Task: estimate the ML-r²SCAN result for AcW4Mo2N9 [Cmcm].
Answer: E_f -0.75 eV per atom